formula; method; interface energy [J/m²]
Cr3Ge on ZnTe(001); ML-DFT (r2SCAN); 1.79
YGa2 on a β-Ga2O3(001) substrate; ML-DFT (r2SCAN); -0.70
ZrCr2 on GaN(0001); ML-DFT (r2SCAN); -0.66
Zr5Si3 on a β-Ga2O3(100) substrate; ML-DFT (r2SCAN); -2.19
V3Sn on 3C-SiC(001); ML-DFT (r2SCAN); 2.00
HfSn on a Si(001) substrate; ML-DFT (r2SCAN); 0.52
TiC on a GaAs(110) substrate; ML-DFT (r2SCAN); 0.63
ScGe on an AlGaAs2(110) substrate; ML-DFT (r2SCAN); -0.09
TiGe2 on an AlGaN2(10-10) substrate; ML-DFT (r2SCAN); 0.99
Sm on a 3C-SiC(001) substrate; ML-DFT (r2SCAN); 0.96
VPt3 on a BAs(110) substrate; ML-DFT (r2SCAN); 1.10
TaIr on a c-BN(001) substrate; ML-DFT (r2SCAN); 3.99
FeAl on a β-Ga2O3(100) substrate; ML-DFT (r2SCAN); -2.15
CaSi on a CdS(000-1) substrate; ML-DFT (r2SCAN); -1.95
La5Si3 on BP(001); ML-DFT (r2SCAN); -0.21
MgGa2 on a ZnTe(001) substrate; ML-DFT (r2SCAN); 0.14
PdAs2 on c-BN(001); ML-DFT (r2SCAN); 4.96
YSi on an AlGaAs2(001) substrate; ML-DFT (r2SCAN); -0.46
Ti2AlN on a β-Ga2O3(100) substrate; ML-DFT (r2SCAN); -3.55
ZrSi2 on an InP(001) substrate; ML-DFT (r2SCAN); -0.19
Ti5Si3 on a GaN(000-1) substrate; ML-DFT (r2SCAN); 0.45
ZrMo2 on a GaAs(110) substrate; ML-DFT (r2SCAN); 0.18
Ta5Si3 on a ZnO(10-10) substrate; ML-DFT (r2SCAN); 1.25
Ni3Sb on an AlAs(110) substrate; ML-DFT (r2SCAN); 0.83
V5Si3 on a CdSe(000-1) substrate; ML-DFT (r2SCAN); 1.11
Ta2B on a GaAs(001) substrate; ML-DFT (r2SCAN); 1.33
WN on a CdSe(000-1) substrate; ML-DFT (r2SCAN); -0.77
ScCo on an AlSb(001) substrate; ML-DFT (r2SCAN); 0.33
ScPd2Ga on an InGaP2(110) substrate; ML-DFT (r2SCAN); 0.36
WN on a c-BN(110) substrate; ML-DFT (r2SCAN); 1.77
Co on a BAs(110) substrate; ML-DFT (r2SCAN); 2.14
TaC on a GaN(0001) substrate; ML-DFT (r2SCAN); -0.16